Values estimated by a neural network for known or invented materials

Calculations on La6Al2N (space group No. 225) with ML-r²SCAN yield a formation energy from the elements of -0.6 eV per atom.
Calculations on BaPt2Si9 (space group No. 63) with ML-r²SCAN yield a formation energy from the elements of -0.3 eV per atom.
Calculations on barium aluminum sulfide (BaAl2S4) (space group No. 66) with ML-HSE06 yield a formation energy from the elements of -1.7 eV per atom.